compound  method  remark  effective work function [eV]
Al2O3–Zn3Mn interface  ML-DFT-r2SCAN  a learned potential made the glass; this method failed a lab check  3.78